formula & symmetry & system & method & surface energy [J/m2] \\
\hline
monoclinic GaLi5Te4 & P2_1/m & (001) facet & ML-r2SCAN meta-GGA & 0.22 \\
ScNbO4 & C2/m & (40-1) surface & ML-r2SCAN meta-GGA & 0.84 \\
rhombohedral CrAl3Zn2O8 & R-3m & (10-11) facet & ML-r2SCAN+U & 2.10 \\
orthorhombic TiScB & Cmcm & (130) facet & ML-r2SCAN meta-GGA & 1.82 \\
hexagonal Ga2Al & P6/mmm & (10-10) facet & ML-r2SCAN meta-GGA & 0.61 \\
orthorhombic TiAlSe3 & Pnma & (001) facet & ML-r2SCAN+rVV10 & 0.21 \\
Sc2MnGeSi & C2/m & (10-2) surface & ML-r2SCAN meta-GGA & 1.56 \\
tetragonal Ac4SiBi2 & I-42d & (001) facet & ML-r2SCAN+rVV10 & 0.84 \\